Fr2CaZnCl6 [Fm-3m]; ML-r2SCAN; r2SCAN electronic dielectric constant: 3.05
Ba8Sn4Rh9Au3 (132) [C2/c]; ML-r2SCAN; work function: 2.70 eV
Ti80B20 glass; ML-r2SCAN (remark: a learned potential made the glass); formation energy: -0.13 eV atom⁻¹
amorphous Si34Ge28Se38; ML-r2SCAN with HSE06's shift (remark: a learned potential made the glass; this method failed a lab check); predicted Tauc-plot optical bandgap: 1.15 eV
YInN2 [Pnma]; ML-HSE06; predicted E_g: 1.89 eV
Ru(0001)/Pd2Si(0001) stack; ML-r2SCAN+rVV10 (remark: this method failed a lab check); interface separation energy: 3.68 J m⁻²
MgAs2 [I4122], O substituting for As, in the growth that favours it most; ML-r2SCAN with HSE06 band edges (remark: further charges may be stable); formation energy with the Fermi level at midgap: 3.65 eV
BaPbHf2Se2S4 [Pmn21]; ML-HSEsol (remark: without LO-TO splitting); highest optical phonon frequency at Γ: 385 1/cm